Rough figures, taken from calculations and perturbed at random

silicon, complex of Ge occupying one Si site and the Sb-on-Si substitution at nearest-neighbour separation
functional: approximate HSE06
binding energy at E_F = mid-gap: 0.46 eV

polar orthorhombic HfO2, single Ti atom replacing Hf next to Y at a site normally held by Hf
functional: approximate HSE06
-2/-3 ionization level above the VBM: 5.27 eV

3C-SiC (F-43m), P substituting for Si paired with the Si vacancy
functional: approximate HSE06
remark: P_Si–v_Si can rearrange into a lower defect; v_Si can rearrange into a lower defect
binding energy (positive if they attract) (P_Si(+1) + v_Si(-1) + e⁻ → P_Si–v_Si(-1)): 0.63 eV

HfZrO4 (Pc), complex of substitutional Al on the Hf sublattice and substitutional N on the O sublattice, an ordered alloy
functional: approximate HSE06
remark: the host may rearrange around Al_Hf–N_O(+6); Al_Hf–N_O(+6) may not be converged; the host may rearrange around Al_Hf(+1); the host may rearrange around N_O(+7); N_O(+7) may not be converged
binding energy when E_F lies at the host's own trapped hole's level: 3.53 eV

wurtzite GaN (P63mc), Al on Ga's site next to O on N's site
functional: approximate HSE06
energy released by the reaction Al_Ga(0) + O_N(+1) → Al_Ga–O_N(+1): 0.15 eV

Al2O3, Zn on interstitial sites, q = +2, corundum
functional: approximate HSE06
diffusion barrier (in all three dimensions): 1.93 eV

monoclinic ZrO2, Sr_Zr substitutional defect directly beside one Ga atom in place of a host Zr atom
functional: approximate HSE06
remark: the host may rearrange around Ga_Zr–Sr_Zr(0); the host may rearrange around Sr_Zr(0)
binding energy for Ga_Zr(0) + Sr_Zr(0) → Ga_Zr–Sr_Zr(0): 1.23 eV